Estimated by a model fitted to DFT

ML-r2SCAN+rVV10 predicts that Fm-3m Rb2S(110) on P-43m Cu3TaSe4(100) has a work of separation W_sep of 0.9 J m-2.
ML-r2SCAN+rVV10 predicts that hexagonal Cr2AlC(0001) on an orthorhombic Cr3C(010) substrate has a work of separation W_sep of 6 J m-2.
ML-r2SCAN+rVV10 predicts that hexagonal NiAs(10-11) on a hexagonal CdS(10-10) substrate (remark: this method failed a lab check: work of separation) has a work of separation W_sep of 1 J m-2.
ML-r2SCAN+rVV10 predicts that cubic TiN(100) on a cubic NdMg2(100) substrate has a work of separation W_sep of 1.7 J m-2.
ML-r2SCAN+rVV10 predicts that Fm-3m Rh(100) on Pnma LaInO3(100) (remark: this method failed a lab check: work of separation) has a work of separation W_sep of 2.1 J m-2.
ML-r2SCAN+rVV10 gives cubic InSb(110) on a tetragonal SmSF(001) substrate a work of separation W_sep of 0.3 J m-2.
ML-r2SCAN+rVV10 predicts that tetragonal TiAl(001) on a hexagonal NbN(10-11) substrate has a work of separation W_sep of 4.3 J m-2.
ML-r2SCAN+rVV10 predicts that cubic ZnS(111)A on a trigonal BaMg2As2(0001) substrate has a work of separation W_sep of 0.7 J m-2.
ML-r2SCAN+rVV10 predicts that cubic Ni3Si(111) on a cubic Ni(100) substrate has a work of separation W_sep of 4.5 J m-2.
ML-r2SCAN+rVV10 gives cubic TlCl(110) on a cubic LiBr(110) substrate a work of separation W_sep of 0.6 J m-2.
ML-r2SCAN+rVV10 predicts that cubic ErAs(100) on a hexagonal Cd(10-10) substrate has a work of separation W_sep of 1 J m-2.
ML-r2SCAN+rVV10 predicts that cubic LaB6(111) on a hexagonal NiSb(10-10) substrate has a work of separation W_sep of 0.9 J m-2.
ML-r2SCAN+rVV10 predicts that orthorhombic Pt2Ge3(100) on a rhombohedral PtTe(0001) substrate has a work of separation W_sep of 1.3 J m-2.
ML-r2SCAN+rVV10 predicts that monoclinic Bi2In4S9(100) on a cubic SiGe(110) substrate has a work of separation W_sep of 1 J m-2.
ML-r2SCAN+rVV10 gives tetragonal NbP(103) on a tetragonal TaO2(110) substrate a work of separation W_sep of 1.3 J m-2.
ML-r2SCAN+rVV10 gives trigonal Co2AlSi2(0001) on a rhombohedral PtCoO2(0001) substrate a work of separation W_sep of 5.6 J m-2.
ML-r2SCAN+rVV10 predicts that P4/mmm TaRu(101) on C2/m TaAs2(20-1) has a work of separation W_sep of 3.3 J m-2.
ML-r2SCAN+rVV10 gives Fm-3m TiN(100) on P6/mmm YGa2(11-20) a work of separation W_sep of 1.4 J m-2.
ML-r2SCAN+rVV10 gives cubic Au(110) on a trigonal Ti2O(10-10) substrate a work of separation W_sep of 4 J m-2.
ML-r2SCAN+rVV10 predicts that cubic CuS2(100) on a cubic PbTiO3(100) substrate (remark: this method failed a lab check: work of separation) has a work of separation W_sep of 0.8 J m-2.
ML-r2SCAN+rVV10 predicts that cubic Ac(110) on a tetragonal BaNb4O6(001) substrate has a work of separation W_sep of 2.3 J m-2.
ML-r2SCAN+rVV10 gives monoclinic CuAl(001) on a tetragonal Ni2B(110) substrate a work of separation W_sep of 4.1 J m-2.
ML-r2SCAN+rVV10 predicts that cubic BeTe(110) on a tetragonal AlInAs2(100) [zincblende (110)] substrate has a work of separation W_sep of 1.5 J m-2.
ML-r2SCAN+rVV10 gives tetragonal SrNb4O6(001) on a cubic Rb2Se(111) substrate (remark: this method failed a lab check: work of separation) a work of separation W_sep of 0.4 J m-2.
ML-r2SCAN+rVV10 predicts that R3m NiS(11-20) on Pnma CaH2(001) (remark: this method failed a lab check: work of separation) has a work of separation W_sep of 1 J m-2.
ML-r2SCAN+rVV10 predicts that hexagonal NiSb(10-10) on a hexagonal Pt2B(10-10) substrate has a work of separation W_sep of 1.9 J m-2.
ML-r2SCAN+rVV10 gives W(100) (Pm-3n) on a cubic Ni(111) substrate a work of separation W_sep of 5 J m-2.
ML-r2SCAN+rVV10 gives hexagonal Nb5N6(0001) on a cubic YAg(110) substrate a work of separation W_sep of 2.1 J m-2.
ML-r2SCAN+rVV10 predicts that rhombohedral Sb(0001) on a cubic YSb(100) substrate has a work of separation W_sep of 0.5 J m-2.
ML-r2SCAN+rVV10 gives orthorhombic NbB(010) on a tetragonal CaHBr(001) substrate (remark: this method failed a lab check: work of separation) a work of separation W_sep of 0.4 J m-2.
ML-r2SCAN+rVV10 gives cubic RhSi(100) on a tetragonal HfGeO4(001) substrate (remark: this method failed a lab check: work of separation) a work of separation W_sep of 1.1 J m-2.
ML-r2SCAN+rVV10 gives cubic C(111) on a tetragonal ZrSiO4(100) substrate a work of separation W_sep of 1.7 J m-2.